Ta6BeGa2 (P-62m) by ML-DFT-r2SCAN → ω_p,min 2.25 eV
B2CuRh3 (C2/m, No. 12) by ML-DFT-r2SCAN → ω_p,min 3.53 eV
LaPSc (C2/m, No. 12) by ML-DFT-r2SCAN → ω_p,min 1.40 eV
Sr2MgAl7 (P-4m2) by ML-DFT-r2SCAN → ω_p,min 1.82 eV
Ag3Ba2Co4Zn (P-4m2, No. 115) by ML-DFT-r2SCAN → ω_p,min 1.99 eV
dimolybdenum carbide (Pmmn, No. 59) by ML-DFT-r2SCAN → ω_p,min 4.44 eV
Fe2Ge3OsSc3 (P3m1, No. 156) by ML-DFT-r2SCAN → ω_p,min 1.05 eV
Ga2Mo3Si3 (Ibam) by ML-DFT-r2SCAN → ω_p,min 1.67 eV